Calculated results with some random noise added

{"compound": "α-Al2O3", "space_group": "R-3c", "system": "Ga on Al's site next to interstitial O", "method": "approximate DFT-HSE06", "remark": "the host may rearrange around Ga_Al–O_i(+2)", "binding energy (positive if they attract) (Ga_Al(+1) + O_i(+1) → Ga_Al–O_i(+2)) [eV]": 0.24}
{"compound": "4H-silicon carbide", "space_group": "P63mc", "system": "v(Si)-Cl(C)", "method": "approximate DFT-HSE06", "remark": "v_Si can rearrange into a lower defect", "binding energy (positive if they attract) (Cl_C(+2) + v_Si(-1) → Cl_C–v_Si(+1)) [eV]": 5.66}
{"compound": "α-quartz silica", "space_group": "P3221", "system": "O(i)-Hf(Si)", "method": "approximate DFT-HSE06", "binding energy (positive if they attract) (Hf_Si(0) + O_i(-1) → Hf_Si–O_i(-1)) [eV]": 1.11}
{"compound": "zinc-blende gallium arsenide", "system": "Zn(Ga)-Ga(As)", "method": "approximate DFT-HSE06", "binding energy (positive if they attract) (between neutral defects) [eV]": 1.11}
{"compound": "HfZrO4", "space_group": "Pc", "system": "F on O's site next to a vacancy of O, an ordered alloy", "method": "approximate DFT-HSE06", "binding energy (positive if they attract) (F_O(+1) + v_O(-1) → F_O–v_O(0)) [eV]": -0.07}
{"compound": "monoclinic zirconia", "space_group": "P21/c", "system": "La(Zr)-La(Zr)", "method": "approximate DFT-HSE06", "binding energy (positive if they attract) (La_Zr(-1) + La_Zr(-1) → La_Zr–La_Zr(-2)) [eV]": -0.66}
{"compound": "diamond-cubic Ge", "space_group": "Fd-3m", "system": "Al on Ge's site next to interstitial F", "method": "approximate DFT-HSE06", "binding energy (positive if they attract) (between neutral defects) [eV]": 1.46}
{"compound": "beta-Si3N4", "space_group": "P63/m", "system": "Al on Si's site next to O on N's site", "method": "approximate DFT-HSE06", "binding energy (positive if they attract) (Al_Si(-1) + O_N(+1) → Al_Si–O_N(0)) [eV]": 1.38}
{"compound": "wurtzite gallium nitride", "space_group": "P63mc", "system": "Sc(Ga)-Mg(Ga)", "method": "approximate DFT-HSE06", "binding energy (positive if they attract) (Mg_Ga(0) + Sc_Ga(0) → Mg_Ga–Sc_Ga(0)) [eV]": -0.06}
{"compound": "rhombohedral perovskite lanthanum aluminate", "system": "Si(Al)-Si(Al)", "method": "approximate DFT-HSE06", "binding energy (positive if they attract) (Si_Al(+1) + Si_Al(+1) → Si_Al–Si_Al(+2)) [eV]": -0.29}
{"compound": "monoclinic hafnium oxide", "space_group": "P21/c", "system": "Sc(Hf)-Lu(Hf)", "method": "approximate DFT-HSE06", "binding energy (positive if they attract) (Lu_Hf(0) + Sc_Hf(0) → Lu_Hf–Sc_Hf(0)) [eV]": 0.8}
{"compound": "alpha-quartz GeO2", "space_group": "P3121", "system": "P on Ge's site next to a vacancy of O", "method": "approximate DFT-HSE06", "remark": "the host may rearrange around P_Ge(-1)", "binding energy (positive if they attract) (P_Ge(-1) + v_O(0) → P_Ge–v_O(-1)) [eV]": -0.11}